Estimates for ideal, clean interfaces

ML-predicted r²SCAN+rVV10 gives fcc cobalt(111)/cubic SnF3(110) (remark: this method failed a lab check: work of separation) an ideal work of separation of 1.07 J/m². ML-predicted r²SCAN+rVV10 gives P6/mmm TiB2(10-11) on P63/mmc MnSb(10-10) an ideal work of separation of 2.19 J/m². ML-predicted r²SCAN+rVV10 gives Cmcm TaB(001) on I4/mmm TiH2(101) an ideal work of separation of 3.45 J/m². ML-predicted r²SCAN+rVV10 gives tetragonal dimolybdenum boride (101)/chalcopyrite CaGeN2(001) (remark: this method failed a lab check: work of separation) an ideal work of separation of 2.98 J/m². ML-predicted r²SCAN+rVV10 gives orthorhombic Cu3Sn(021)/bcc sodium(100) an ideal work of separation of 1.3 J/m². ML-predicted r²SCAN+rVV10 gives β-Mn-type Mo3Al2C(100)/tetragonal TaMoN(001) an ideal work of separation of 2.84 J/m². ML-predicted r²SCAN+rVV10 gives barium(110) on top of gallium oxide (0001) (corundum type) (remark: this method failed a lab check: a work of adhesion's change between two substrates) an ideal work of separation of 2.21 J/m². ML-predicted r²SCAN+rVV10 gives Pmmn Cu3Ge(100) on Im-3m W(110) an ideal work of separation of 3.88 J/m².